Values estimated by a neural network for known or invented materials (not simulated directly)

## Br6CsScTl2 in P-1
ML-r²SCAN+rVV10 shifted to the HSE06 gap results
absorption threshold for vertical transitions at α = 10 μm⁻¹: 4.50 eV